Estimates for ideal, clean interfaces

Calculations on Sc(0001) on top of PbWO₄(101) with surrogate r2SCAN+rVV10 (remark: this method failed a lab check: a work of adhesion's change between two substrates) yield an interface separation energy of 2.48 J/m2.
With surrogate r2SCAN+rVV10, we obtain for V(100) (Im3̄m) on a HfC(100) (Fm3̄m) substrate a work of separation per unit area of 3.45 J/m2.
With surrogate r2SCAN+rVV10, we obtain for VNi₃(001) (I4/mmm) on a BP(110) (F4̄3m) substrate (remark: this method failed a lab check: work of separation) a work of separation per unit area of 3.61 J/m2.
With surrogate r2SCAN+rVV10, we obtain for CaAg(111) (Cmcm) on a RbSmO₂(0001) (R3̄m) substrate (remark: this method failed a lab check: work of separation) a work of separation per unit area of 0.26 J/m2.
Calculations on Mo(110) (Im3̄m) on a CsPbCl₃(110) (Pm3̄m) substrate with surrogate r2SCAN+rVV10 (remark: this method failed a lab check: work of separation) yield a work of separation per unit area of 1.2 J/m2.
With surrogate r2SCAN+rVV10, we obtain for Y₂C₃(110) (I4̄3d) on a SrNbO₃(100) (Pnma) substrate a work of separation per unit area of 1.7 J/m2.
Calculations on NiSb₂(101) (Pnnm) on a TaON(111̄) (P2₁/c) substrate with surrogate r2SCAN+rVV10 (remark: this method failed a lab check: work of separation) yield a work of separation per unit area of 0.7 J/m2.
With surrogate r2SCAN+rVV10, we obtain for ScGe(001) (Cmcm) on a ThO₂(111) (Fm3̄m) substrate (remark: this method failed a lab check: work of separation) a work of separation per unit area of 1.13 J/m2.